compound  space group  theory  real part of the refractive index at 589 nm with the electric field perpendicular to c
Ba3MgTa2O9  P-3m1, no. 164  ML-r2SCAN shifted to the HSE06 gap  2.08
La6Ge2RuS14  P3, no. 143  ML-r2SCAN shifted to the HSE06 gap  2.75
MgMnSn2O6  R3, no. 146  ML-r2SCAN+U shifted to the HSE06 gap  1.99
BeTiF6  R-3m, no. 166  ML-r2SCAN shifted to the HSE06 gap  1.49
Sr2Sn2Cu2TaO8Cl  P4/mmm, no. 123  ML-r2SCAN shifted to the HSE06 gap  2.52
Na2Ni(CO3)2  R-3, no. 148  ML-r2SCAN+U shifted to the HSE06 gap  1.73
RbGaTe2  I4/mcm, no. 140  ML-r2SCAN+rVV10 shifted to the HSE06 gap  2.80
Cs2K3LuP2O10  P-3, no. 147  ML-r2SCAN shifted to the HSE06 gap  1.63
CaZn14NiO16  P4/mmm, no. 123  ML-r2SCAN+U shifted to the HSE06 gap  2.10
CsInCuO6  P312, no. 149  ML-r2SCAN shifted to the HSE06 gap  2.60
Na3MgBr5  I4/mcm  ML-r2SCAN+rVV10 shifted to the HSE06 gap  1.74
CsBa3LaF10  P-6, no. 174  ML-r2SCAN shifted to the HSE06 gap  1.54